Approximate values from a learned model for materials that may not exist (not simulated directly):

ML-r2SCAN+rVV10 and r2SCAN predicts that CSnTeS<sub>2</sub> in #12 has an electron polaron coupling constant α of 1.50.